Rb<sub>2</sub>LiCoH<sub>6</sub> (space group P-3m1) was studied in ML-HSE06, where its predicted VBM–CBM gap equals 4.47 eV. Within ML-r2SCAN+rVV10 with HSE06 band edges, Sb on the Se site in Al<sub>2</sub>Se<sub>5</sub> (space group C2/m) (remark: further charges may be stable) is found to have a (0/1−) defect level above the top of the valence band of 1.17 eV.